Q: What does ML-r²SCAN give for BMoV2 (#63)?
A: The free-carrier plasma frequency is 4.1 eV.

Q: What does ML-r²SCAN give for Tb3Ni7P4 (C2/m)?
A: The free-carrier plasma frequency is 2.4 eV.

Task: estimate the ML-r²SCAN result for LaMo10Ru12Sr (#31).
Answer: free-carrier plasma frequency 2.9 eV

Q: What does ML-r²SCAN give for InMgRh (I4/mmm)?
A: The free-carrier plasma frequency is 5.0 eV.

Q: What does ML-r²SCAN give for C4FeSc2V (#71)?
A: The free-carrier plasma frequency is 2.4 eV.

Task: estimate the ML-r²SCAN, from the Fermi surface result for AgCuMg (#129).
Answer: mean plasma energy ħω_p 7.9 eV

Task: estimate the ML-r²SCAN result for In3Mg3Pt (#146).
Answer: free-carrier plasma frequency 5.1 eV

Task: estimate the ML-r²SCAN result for Hf3CrN4 (Pm-3m).
Answer: free-carrier plasma frequency 5.3 eV